Machine-learning estimates, not calculations

Q: What does ML-r2SCAN+rVV10 give for Fm-3m HfN(100) on P63/mmc C(0001)?
A: The work of separation W_sep is 0.8 J/m2.

Task: estimate the ML-r2SCAN+rVV10 result for the InSbS₃ (001)/ScBO₃ (10-14) interface.
Answer: work of separation W_sep 0.4 J/m2

Q: What does ML-r2SCAN+rVV10 give for the Os (10-11)/BiOBr (001) interface (remark: this method failed a lab check: work of separation)?
A: The work of separation W_sep is 0.6 J/m2.

Q: What does ML-r2SCAN+rVV10 give for the Sr (10-11)/Mo₂N (001) interface?
A: The work of separation W_sep is 1.7 J/m2.

Task: estimate the ML-r2SCAN+rVV10 result for the Zr₂Ni (110)/RuO₂ (110) interface.
Answer: work of separation W_sep 6.2 J/m2

Task: estimate the ML-r2SCAN+rVV10 result for the NbRu (101)/ZnSiO₃ (110) interface (remark: this method failed a lab check: work of separation).
Answer: work of separation W_sep 2.2 J/m2

Task: estimate the ML-r2SCAN+rVV10 result for the YRh₂ (100)/t-HfO₂ (001) interface (remark: this method failed a lab check: work of separation).
Answer: work of separation W_sep 2.2 J/m2

Task: estimate the ML-r2SCAN+rVV10 result for Fm-3m Cu(111) on Fdd2 Sr3As4(010) (remark: this method failed a lab check: work of separation).
Answer: work of separation W_sep 1.3 J/m2

Task: estimate the ML-r2SCAN+rVV10 result for Fm-3m Ir(110) on Fm-3m PtIn2(110).
Answer: work of separation W_sep 3.6 J/m2

Q: What does ML-r2SCAN+rVV10 give for I4/mcm TiSb2(112) on Pbam Ca2SnO4(010) (remark: this method failed a lab check: work of separation)?
A: The work of separation W_sep is 2.1 J/m2.

Task: estimate the ML-r2SCAN+rVV10 result for the Ni₃N (0001)/hexagonal YSi₂ (11-20) interface.
Answer: work of separation W_sep 3.7 J/m2

Task: estimate the ML-r2SCAN+rVV10 result for a film of Nb (110) on MnP-type NiSi (011) (remark: this method has passed no lab check, and failed one on pairs that react).
Answer: work of separation W_sep 3.8 J/m2

Q: What does ML-r2SCAN+rVV10 give for Pm-3m HoTl(100) on P4/nmm LaOF(001) (remark: this method failed a lab check: work of separation)?
A: The work of separation W_sep is 1.5 J/m2.

Q: What does ML-r2SCAN+rVV10 give for the Pt (111)/RbHoSe₂ (11-20) interface (remark: this method failed a lab check: work of separation)?
A: The work of separation W_sep is 1.6 J/m2.

Q: What does ML-r2SCAN+rVV10 give for the HfSi₂ (010)/Ti₃O (10-11) interface?
A: The work of separation W_sep is 4.4 J/m2.

Task: estimate the ML-r2SCAN+rVV10 result for the ThGe (100)/TiSb₂ (101) interface.
Answer: work of separation W_sep 1.6 J/m2

Task: estimate the ML-r2SCAN+rVV10 result for the Mo₅Si₃ (110)/TaO₂ (100) interface.
Answer: work of separation W_sep 2.1 J/m2

Task: estimate the ML-r2SCAN+rVV10 result for the ZrTe (11-20)/TmAu (111) interface.
Answer: work of separation W_sep 1.8 J/m2

Q: What does ML-r2SCAN+rVV10 give for the tetragonal GeO₂ (100)/SnF₄ (001) interface?
A: The work of separation W_sep is 0.2 J/m2.

Task: estimate the ML-r2SCAN+rVV10 result for the Mo₂C (111)/LaZn₅ (11-21) interface.
Answer: work of separation W_sep 3.4 J/m2

Task: estimate the ML-r2SCAN+rVV10 result for R-3m Tl2O(0001) on P-3m1 MgI2(0001).
Answer: work of separation W_sep 0.2 J/m2

Task: estimate the ML-r2SCAN+rVV10 result for the NiB (010)/Pd₄Se (110) interface.
Answer: work of separation W_sep 3.5 J/m2

Task: estimate the ML-r2SCAN+rVV10 result for the PdCoO₂ (0001)/InGaO₃ (0001) interface (remark: this method failed a lab check: work of separation).
Answer: work of separation W_sep 1.9 J/m2

Task: estimate the ML-r2SCAN+rVV10 result for the TaO₂ (100)/InAs (111)A interface (remark: this method failed a lab check: work of separation).
Answer: work of separation W_sep 1.2 J/m2

Q: What does ML-r2SCAN+rVV10 give for Fm-3m MgSe(100) on R-3m RbYS2(11-20)?
A: The work of separation W_sep is 0.6 J/m2.

Task: estimate the ML-r2SCAN+rVV10 result for the hexagonal Co (0001)/BaAgP (0001) interface (remark: this method failed a lab check: work of separation).
Answer: work of separation W_sep 0.9 J/m2

Q: What does ML-r2SCAN+rVV10 give for Pnma HfSi(001) on Cmcm Zr3AlN(010)?
A: The work of separation W_sep is 3 J/m2.

Q: What does ML-r2SCAN+rVV10 give for the V₃B₄ (001)/Au (110) interface?
A: The work of separation W_sep is 3.8 J/m2.

Task: estimate the ML-r2SCAN+rVV10 result for P-3m1 La2O3(0001) on Fm-3m SnTe(111).
Answer: work of separation W_sep 0.3 J/m2

Q: What does ML-r2SCAN+rVV10 give for P4/mbm V3B2(100) on I-42d ZnGeAs2(110) (remark: this method failed a lab check: work of separation)?
A: The work of separation W_sep is 2.7 J/m2.

Task: estimate the ML-r2SCAN+rVV10 result for a film of La (111) on rhombohedral trifluoride-type AlF₃ (01−12) (remark: this method failed a lab check: a work of adhesion's change between two substrates).
Answer: work of separation W_sep 1.1 J/m2

Task: estimate the ML-r2SCAN+rVV10 result for P4/mmm TiAl(101) on C2/c ZnSiO3(110) (remark: this method failed a lab check: work of separation).
Answer: work of separation W_sep 1.9 J/m2